{"formula": "ZnPdF4", "sg": "I4/mcm", "xc": "ML-r2SCAN meta-GGA", "bulk modulus [GPa]": 105}
{"formula": "Ba₂HoMg₆Po", "sg": "Pm3̄m", "xc": "ML-r2SCAN meta-GGA", "bulk modulus [GPa]": 30}